Machine-learning estimates, not calculations

1. CuGaS2(101) (I-42d) deposited on BN(0001) (P6_3/mmc): ML-r²SCAN+rVV10 work of separation (WoS) 0.27 J m⁻²
2. Cmcm YGe(001) on P4/mmm Sr2Nb5O9(001): ML-r²SCAN+rVV10 work of separation (WoS) 1.37 J m⁻²
3. RuAl(100) (Pm-3m) deposited on TaNi2(001) (I4/mmm): ML-r²SCAN+rVV10 work of separation (WoS) 5.07 J m⁻²
4. CrB(111) (Cmcm) deposited on LaNbO4(110) (C2/c): ML-r²SCAN+rVV10 (remark: this method failed a lab check: work of separation) work of separation (WoS) 0.87 J m⁻²